README: all listed values are machine-learned estimates of what the stated method would give and should not be cited as calculations or measurements. Some random noise has been added.

Estimated r2SCAN | the PdCoO2/Si(111) interface with a single Fe interstitial (remark: an idealized interface) | segregation energy (energy change on moving the dopant from inside the semiconductor to its most stable interface site) | -0.27 eV
Entry for Se occupying one Ge site at the amorphous AlLaO3/Ge(001) interface (remark: an idealized interface; a learned potential made the glass): estimated r2SCAN segregation energy (best interface site versus semiconductor bulk, negative values favour pile-up) = about -1.7 eV.
The estimated r2SCAN value of the segregation energy per atom (most stable interface position minus a position inside the semiconductor) for the Nb interstitial at the junction of HfSi and SiGe(110) (remark: an idealized interface) is -2.6 eV.
Turning to Tm (hcp) on SiGe(110) with a substitutional C atom at the interface (remark: an idealized interface), the estimated r2SCAN segregation energy per dopant atom amounts to -1.2 eV.
Within the estimated r2SCAN approximation, the bulk-to-interface transfer energy (dopant energy at the best interface site minus that in the semiconductor) for B at an interstitial site at the YB12/Si(110) interface (remark: an idealized interface) takes the value -2.45 eV.
Entry for the Zr interstitial at the interface of Tl on SiGe(001) (remark: an idealized interface): estimated r2SCAN segregation energy (energy change on moving the dopant from inside the semiconductor to its most stable interface site) = -1.8 eV.
When N at an interstitial site where ZrMo2 meets SiGe(001) (remark: an idealized interface) is treated with estimated r2SCAN, the best-site segregation energy is -2.8 eV.
The predicted solute segregation energy (energy with the dopant at its preferred interface site less that with it in the semiconductor) for an extra Au atom between lattice sites placed at the Cd-on-Si(110) interface (remark: an idealized interface), using estimated r2SCAN, is about -2.79 eV.
When Ti3Pt5 on Si(110) with the Nb_i defect at the interface (remark: an idealized interface) is treated with estimated r2SCAN, the segregation energy (best interface site versus semiconductor bulk, negative values favour pile-up) is about -2.1 eV.
Evaluating the segregation energy (minimum dopant energy over interface sites minus its energy within the semiconductor) for one vanadium atom in an interstitial position at the interface of ZrGe2 on Ge(001) (remark: an idealized interface) with estimated r2SCAN gives -3.4 eV.
The table lists the estimated r2SCAN energy of segregation (dopant at the optimal interface site minus dopant in the semiconductor) for substitutional Se on the Si site at the interface between VGe2 and Si(110) (remark: an idealized interface) as -2.67 eV.
At the estimated r2SCAN level, the interface segregation energy (lowest-energy interface site minus semiconductor bulk site) for the VGe2/SiGe(110) interface with Sn on a host lattice site (remark: an idealized interface) is 0.27 eV.
Estimated r2SCAN | an extra Ag atom between lattice sites at an interface site in the La5Si3 (relaxed from COD 1531377)/Si(001) stack (remark: an idealized interface) | dopant segregation energy (positive if the dopant prefers the semiconductor interior to every interface site) | -2.3 eV
Turning to C on a host lattice site placed at the Ti (hcp)-on-Si(110) interface (remark: an idealized interface), the estimated r2SCAN dopant segregation energy (positive if the dopant prefers the semiconductor interior to every interface site) amounts to -3.2 eV.
Q: What is the estimated r2SCAN interfacial segregation energy for Fe at an interstitial site located at the Si(001)/YGa2 (relaxed from COD 1523117) boundary (remark: an idealized interface)? A: -2.8 eV.
The table lists the estimated r2SCAN interface segregation energy for a single S atom replacing Si at the interface of Si(001) with an overlayer of RhGe (MnP type) (remark: an idealized interface) as -2.0 eV.
Estimated energy of segregation (dopant at the optimal interface site minus dopant in the semiconductor) for C49-TiSi2 on SiGe(110) with a single Ga atom replacing Si at the interface (remark: an idealized interface) (estimated r2SCAN): -0.52 eV.
